Properties predicted by machine learning for possibly hypothetical materials:

formula  space group  method  result
Y<sub>2</sub>GaAs  Fddd  ML-r²SCAN  Drude plasma frequency 2.41 eV
Ba<sub>2</sub>Nb<sub>6</sub>Al<sub>9</sub>CoRu<sub>5</sub>  Cmmm  ML-r²SCAN  unscreened plasma frequency ω<sub>p</sub> from the r²SCAN functional 2.37 eV
BaPd<sub>4</sub>Pt<sub>9</sub>  P1  ML-r²SCAN  Drude plasma frequency 2.84 eV
Pt<sub>2</sub>Al<sub>2</sub>Zn<sub>7</sub>  Imm2  ML-r²SCAN  Drude plasma frequency 5.54 eV
LaMn<sub>2</sub>C<sub>2</sub>  I4/mmm  ML-r²SCAN  Drude plasma frequency 3.58 eV
NdPdGe  Pnma  ML-r²SCAN  Drude plasma frequency 3.29 eV
Sc<sub>2</sub>Ni<sub>4</sub>Sb<sub>3</sub>Se<sub>3</sub>  C2/c  ML-r²SCAN  Drude plasma frequency 2.38 eV
Rh<sub>3</sub>Zn<sub>3</sub>Ga  Cmmm  ML-r²SCAN  Drude plasma frequency 4.75 eV